Estimates for ideal, clean interfaces

hexagonal SrPd5(0001) on top of α-Al(100)
functional: estimated r2SCAN+rVV10
work of separation per unit area: 4.7 J/m²

rhombohedral HgIn(01-12) on top of cubic ZrC(100)
functional: estimated r2SCAN+rVV10
work of separation per unit area: 1.4 J/m²